- 1L-ZrS3 on an Ag(111) electrode: ML-r2SCAN+rVV10 unrelaxed work of separation 0.7 J/m²
- tetragonal CuGaS2(110)/rhombohedral BiFeO3(11-20) heterojunction: ML-r2SCAN+rVV10 with HSE06 band edges valence offset (film less substrate) 1.6 eV
- Al2As4In2TeZn (R3m), (11-20) face: ML-r2SCAN+rVV10 ionization energy 5.3 eV
- KCaF3 (P212121): ML-r2SCAN+rVV10 shear modulus 22 GPa